Estimated by a model fitted to DFT

Crystal  Theory  Remark  Work of separation W_sep [J m-2]
TlAgTe (001) on an AlF3 (0001) substrate  ML-predicted r²SCAN+rVV10  -  0.7
Pnnm OsSb2(101) on Fm-3m GeTe(100)  ML-predicted r²SCAN+rVV10  -  1.27
SrCaSn (100) on a Si2N2O (110) substrate  ML-predicted r²SCAN+rVV10  -  2.27
Ti2GaC (0001) on a LuRh2 (111) substrate  ML-predicted r²SCAN+rVV10  -  5.34
HgCdO2 (100) on a SnO2 (110) substrate  ML-predicted r²SCAN+rVV10  -  0.98
Tm (0001) on a RbHoS2 (0001) substrate  ML-predicted r²SCAN+rVV10  this method failed a lab check: work of separation  0.3
P63/mmc Co(10-10) on Pnma BaCu2S2(100)  ML-predicted r²SCAN+rVV10  this method failed a lab check: work of separation  2.4
Pt (111) on a NbTe4 (111) substrate  ML-predicted r²SCAN+rVV10  -  2.08
Nb6C5 (11-1) on a Mo (110) substrate  ML-predicted r²SCAN+rVV10  -  4.12
ZrN (100) on a K2S3 (010) substrate  ML-predicted r²SCAN+rVV10  this method failed a lab check: work of separation  1.68
SmRh (110) on a TiO2 (100) [P42/mnm] substrate  ML-predicted r²SCAN+rVV10  this method failed a lab check: work of separation  1.78
Fm-3m Pd(111) on Pm-3m BaSnO3(100)  ML-predicted r²SCAN+rVV10  this method failed a lab check: work of separation  1.83
Ba2ZnO3 (001) on a RbAu (100) substrate  ML-predicted r²SCAN+rVV10  -  0.71
HfRu (110) on a Hf5Al3N (10-10) substrate  ML-predicted r²SCAN+rVV10  -  4.51
CaMg2As2 (0001) on a ZnTiO3 (0001) substrate  ML-predicted r²SCAN+rVV10  -  1.48
TaB (111) on an Ir2P (100) substrate  ML-predicted r²SCAN+rVV10  -  6.04
La2BiO2 (101) on a RbHoSe2 (10-14) substrate  ML-predicted r²SCAN+rVV10  this method failed a lab check: work of separation  0.78
ε-GaSe (0001) on a ThSe2 (100) substrate  ML-predicted r²SCAN+rVV10  -  0.18
TbAs (100) on an AuI (001) substrate  ML-predicted r²SCAN+rVV10  this method failed a lab check: work of separation  0.44
Ti9Se2 (010) on a Tc (0001) substrate  ML-predicted r²SCAN+rVV10  -  3.29
P6/mmm NdGa2(10-12) on P4/nmm NaMgAs(001)  ML-predicted r²SCAN+rVV10  this method failed a lab check: work of separation  1.03
TiRu (110) on a tetragonal MoO2 (100) substrate  ML-predicted r²SCAN+rVV10  -  3.22
Zr3AlN (010) on a ThNiSn (110) substrate  ML-predicted r²SCAN+rVV10  this method failed a lab check: work of separation  3.28
Be (0001) deposited on LiAlO2 (100) (γ-LiAlO2 structure)  ML-predicted r²SCAN+rVV10  this method failed a lab check: a work of adhesion's change between two substrates  0.45
TiAl(101) on OsB2(110) (ruthenium diboride structure)  ML-predicted r²SCAN+rVV10  this method has passed no lab check, and failed one on pairs that react  4.27
I41/amd ZrSiO4(110) on Pnma BaCl2(100)  ML-predicted r²SCAN+rVV10  -  0.9
Bi (0001) on a ZrB2 (10-11) substrate  ML-predicted r²SCAN+rVV10  -  1.05
Os (0001) deposited on IrO2 (101) (rutile structure)  ML-predicted r²SCAN+rVV10  this method has passed no lab check, and failed one on pairs that react  3.39
P-43n Ag3PO4(110) on Fm-3m SnF3(110)  ML-predicted r²SCAN+rVV10  -  0.55
HoHg (100) on a Nb3Sn (110) substrate  ML-predicted r²SCAN+rVV10  -  3.38
I4/mmm MoSi2(101) on I-42d ZnCN2(110)  ML-predicted r²SCAN+rVV10  this method failed a lab check: work of separation  0.76
Pm-3m NdHg(110) on P4/mmm MnIr(110)  ML-predicted r²SCAN+rVV10  -  2.93